Y2NCl2 [P-3m1, no. 164] by ML-HSE06 → predicted energy band gap 0.00 eV
ordered Hf1.2Ti0.8ScN [P2/m, no. 10] by ML-r2SCAN → plasma energy ħω_p 2.22 eV